Machine-learning estimates (not first-principles results)

Crystal  Method  Remark  Ideal work of separation (W_sep) [J/m²]
R-3m RbLaSe2(11-20) on Cmcm CaPtO3(010)  ML-r²SCAN+rVV10  this method failed a lab check  1.5
Fm-3m NaCl(100) on P-4m2 InGaAs2(100) [zincblende (110)]  ML-r²SCAN+rVV10  this method failed a lab check  0.2
rhombohedral Al₂O₃(0001) deposited on cubic Cu₂O(110)  ML-r²SCAN+rVV10  this method failed a lab check  1.9
rhombohedral InSe(0001) deposited on tetragonal AgInSe₂(101)  ML-r²SCAN+rVV10  this method failed a lab check  0.2
cubic C(100) deposited on rhombohedral BaSiF₆(112̄0)  ML-r²SCAN+rVV10  this method failed a lab check  0.3
rhombohedral Y₂C(0001) deposited on cubic LiI(111)  ML-r²SCAN+rVV10  this method failed a lab check  0.6
cubic LaRu₂(100) deposited on tetragonal Sr₂ZnN₂(001)  ML-r²SCAN+rVV10  this method failed a lab check  1.9
orthorhombic CuSbS₂(001) deposited on cubic SrTiO₃(110), lattice match 4  ML-r²SCAN+rVV10  this method failed a lab check  0.6
Fm-3m SnF3(100) on C2/m Ga2O3(100)  ML-r²SCAN+rVV10  this method failed a lab check  0.4
orthorhombic GeSe(100) deposited on rhombohedral Sb₂Te₂Se(0001)  ML-r²SCAN+rVV10  this method failed a lab check  0.3
cubic TiN(100) deposited on rhombohedral CdCl₂(0001), lattice match 2  ML-r²SCAN+rVV10  this method failed a lab check  0.4
cubic YPd₃(111) deposited on cubic Li₃Sb(110)  ML-r²SCAN+rVV10  this method failed a lab check  1.8
cubic LaMg₂(110) deposited on hexagonal Mg(0001)  ML-r²SCAN+rVV10  this method failed a lab check  1.5
Pm-3m SmRh(100) on Fm-3m SnTe(100)  ML-r²SCAN+rVV10  this method failed a lab check  2.6
hexagonal MoTe₂(0001) deposited on rhombohedral InF₃(0001)  ML-r²SCAN+rVV10  this method failed a lab check  0.2
trigonal ZrS₂(0001) deposited on tetragonal ZrSiO₄(100)  ML-r²SCAN+rVV10  this method failed a lab check  0.3
tetragonal Zr₅Te₄(110) deposited on cubic YSb(100)  ML-r²SCAN+rVV10  this method failed a lab check  0.7
cubic PrHg(110) deposited on tetragonal KrF₂(101)  ML-r²SCAN+rVV10  this method failed a lab check  5.2
cubic NaCl(100) deposited on orthorhombic ScGe₂(010), lattice match 3  ML-r²SCAN+rVV10  this method failed a lab check  0.6
tetragonal CuAu(001) deposited on tetragonal BaSrTi₂O₆(100) [perovskite (110)], lattice match 3  ML-r²SCAN+rVV10  this method failed a lab check  1.4
tetragonal TaNi₂(110) deposited on cubic Mg₂Sn(111)  ML-r²SCAN+rVV10  this method failed a lab check  2.0
Pm-3m HfRu(111) on P63/mmc MoSe2(0001), fit 2  ML-r²SCAN+rVV10  this method failed a lab check  1.6
cubic YNiSb(110) deposited on W(111) [Im3̄m], lattice match 4  ML-r²SCAN+rVV10  this method failed a lab check  3.3
tetragonal Nb₄O₅(100) deposited on tetragonal BaTiO₃(210)  ML-r²SCAN+rVV10  this method failed a lab check  2.6
orthorhombic PtSi(100) deposited on cubic ZrO₂(111)  ML-r²SCAN+rVV10  this method failed a lab check  1.4
tetragonal PbClF(001) deposited on SiC(110) [F4̄3m]  ML-r²SCAN+rVV10  this method failed a lab check  0.9
rhombohedral NaHoS₂(101̄4) deposited on tetragonal ThSiO₄(110)  ML-r²SCAN+rVV10  this method failed a lab check  0.8
trigonal SiTe₂(0001) deposited on monoclinic MnPS₃(001)  ML-r²SCAN+rVV10  this method failed a lab check  0.2
hexagonal Hf(101̄1) deposited on cubic ThO₂(110)  ML-r²SCAN+rVV10  this method failed a lab check  1.9
C2/c Pd5B2(100) on I4/mmm Pt2Si(101)  ML-r²SCAN+rVV10  this method failed a lab check  2.8
monoclinic HfZrO₄(001) [ferroelectric hafnia (100)] deposited on tetragonal BaHBr(001)  ML-r²SCAN+rVV10  this method failed a lab check  0.5
cubic ZnS(110) deposited on orthorhombic CaTiO₃(001)  ML-r²SCAN+rVV10  this method failed a lab check  1.1